According to ML-r²SCAN, the (100) surface of Cu4MnSe4 (space group I-42m) has a work function of 5.55 eV.
At the ML model of a dielectric-dependent hybrid with spin–orbit coupling level, the PbSn0.25Hf0.75O3/PbHfO3 interface grown on Ba0.5Pb0.5TiO3(001) (remark: this method failed a lab check) shows a band offset VBM(PbHf0.75Sn0.25O3) − VBM(PbHfO3) of -0.06 eV.
According to ML-r²SCAN, a (110)-oriented surface of RbRa2Sr2Ca2H5S4 (space group I4/mmm) has a specific surface energy of 0.44 J/m².
According to ML-r²SCAN+rVV10 with HSE06 band edges, ScAlN2(010) [wurtzite (10-10)] contacted by ScAl3(100) (remark: this method failed a lab check) has an electron barrier height of 1.61 eV.